{"compound": "strontium molybdenum nitride (SrMoN3)", "space_group": "P1, #1", "system": "neutral nitrogen monovacancy, μ_N at the N-rich limit", "method": "ML-r2SCAN meta-GGA", "E_form [eV]": 0.3}
{"compound": "Sc2Bi3SbSe9", "space_group": "Pnma, #62", "system": "neutral antimony monovacancy, μ_Sb at the Sb-rich limit", "method": "ML-r2SCAN+rVV10", "E_form [eV]": 2.3}